Machine-learning estimates, not calculations

ML-estimated r²SCAN+rVV10 gives P-6m2 MoC(11-20) on P4mm PbTiO3(100) (remark: this method failed a lab check: work of separation) an ideal work of separation (W_sep) of 2.2 J/m2.